# Learned estimates of DFT results for real and hypothetical materials

According to ML-r2SCAN+rVV10, a (001) slab of As3 N1 Sn2 Zn2 (C2, No. 5) (from the bulk band edges) has an electron affinity of 4.61 eV.
At the ML-HSE06 level, a (0001) slab of LiAsO₃ (lithium metaarsenate) (R-3, No. 148) (from the bulk band edges) shows an electron affinity of 1.46 eV.
According to ML-r2SCAN+rVV10, a (010) slab of Cl5 K2 Pu1 (Pnma, No. 62) (from the bulk band edges) has an electron affinity of 3.71 eV.
At the ML-r²SCAN level, a (010) slab of Ba1 Bi1 I1 O2 (Cmcm, No. 63) (from the bulk band edges) shows an electron affinity of 2.76 eV.
At the ML-HSE06 level, a (001) slab of Co1 O6 Sr1 Y2 (P2₁/c, No. 14) (from the bulk band edges) shows an electron affinity of 2.37 eV.
At the ML-r²SCAN level, a (001) slab of ordered K₀.₅Na₀.₅Li₃SiO₄ (C2/m, No. 12) (from the bulk band edges) shows an electron affinity of -1.01 eV.
According to ML-HSE06, the (110) surface of NbBiO4 (Pnna) (from the bulk band edges) has an electron affinity of 3.44 eV.
According to ML-r²SCAN, the (10-11) surface of BaAg2S2 (P-3m1) (from the bulk band edges) has an electron affinity of 3.11 eV.
At the ML-r2SCAN+rVV10 level, the (10-1) surface of CsRbCdSiSe4 (C2/c) (from the bulk band edges) shows an electron affinity of 2.16 eV.
According to ML-r²SCAN, a (100) slab of CaIn₂O₄ (calcium indate) (Pnma, No. 62) (from the bulk band edges) has an electron affinity of 2.86 eV.
According to ML-r²SCAN, the (001) surface of SrCuF4 (I4/mcm) (from the bulk band edges) has an electron affinity of 4.93 eV.
According to ML-r²SCAN, the (30-1) surface of Na18SrZr4As2O23 (C2) (from the bulk band edges) has an electron affinity of 1.18 eV.
According to ML-r2SCAN+rVV10, a (11-20) slab of cinnabar mercuric telluride (from the bulk band edges) has an electron affinity of 4.40 eV.
According to ML-r²SCAN, a (011) slab of Ca1 O3 Zn2 (Immm, No. 71) (from the bulk band edges) has an electron affinity of 2.23 eV.
At the ML-HSE06 level, a (10-110) slab of Pr1 S2 Tl1 (R-3m, No. 166) (from the bulk band edges) (remark: 4f levels left out) shows an electron affinity of 2.62 eV.
According to ML-r²SCAN, the (100) surface of Sr4Zr3TiO12 (I4mm) (from the bulk band edges) has an electron affinity of 2.09 eV.
At the ML-HSE06 level, a (100) slab of Br1 I3 Pb3 Se1 (P2₁/m, No. 11) (from the bulk band edges) shows an electron affinity of 4.00 eV.
At the ML-r2SCAN+rVV10 level, a (131) slab of Fe1 Sb2 Se4 (C2/m, No. 12) (from the bulk band edges) shows an electron affinity of 4.16 eV.
At the ML-HSE06 level, a (-111) slab of Ba1 Ni1 O8 P2 Sr1 (P-1, No. 2) (from the bulk band edges) shows an electron affinity of 2.00 eV.
At the ML-HSE06 level, a (100) slab of F4 Na2 Pd1 (P4/ncc, No. 130) (from the bulk band edges) shows an electron affinity of 2.54 eV.
According to ML-r2SCAN+rVV10, the (110) surface of Ge2Se5 (C2/c) (from the bulk band edges) has an electron affinity of 4.29 eV.
According to ML-r2SCAN+U, a (10-1) slab of Co1 Mn1 O8 V2 (P2₁/m, No. 11) (from the bulk band edges) has an electron affinity of 6.21 eV.
At the ML-r²SCAN level, a (100) slab of Al2 As1 Cu1 S2 (I-4m2, No. 119) (from the bulk band edges) shows an electron affinity of 3.94 eV.
At the ML-HSE06 level, a (111) slab of C₉H₇SrO₇ (P-1, No. 2) (from the bulk band edges) shows an electron affinity of 2.41 eV.
At the ML-HSE06 level, the (114) surface of GaInP2 (P-4m2) (from the bulk band edges) shows an electron affinity of 3.80 eV.
At the ML-r²SCAN level, a (001) slab of SiO₂ (silicon dioxide) (I4₁/amd, No. 141) (from the bulk band edges) shows an electron affinity of 3.08 eV.
At the ML-HSE06 level, a (010) slab of F2 Fe1 O4 P1 Sr1 (P2₁/c, No. 14) (from the bulk band edges) shows an electron affinity of 3.40 eV.
According to ML-HSE06, a (101) slab of Br9 Hg1 Na1 Rb2 Se1 (P4/mnc, No. 128) (from the bulk band edges) has an electron affinity of 4.36 eV.
According to ML-HSE06, a (130) slab of ordered RbTmZn₀.₈₇₅Cd₀.₁₂₅Te₃ (Cmcm, No. 63) (from the bulk band edges) (remark: 4f levels left out) has an electron affinity of 2.79 eV.
At the ML-r²SCAN level, the (001) surface of SrZrN2 (P4/nmm) (from the bulk band edges) shows an electron affinity of 0.96 eV.
According to ML-HSE06, a (0001) slab of La6 Mo1 O12 (R-3, No. 148) (from the bulk band edges) has an electron affinity of 2.65 eV.
At the ML-HSE06 level, the (001) surface of Sr2CoTeO6 (P21/c) (from the bulk band edges) shows an electron affinity of 1.43 eV.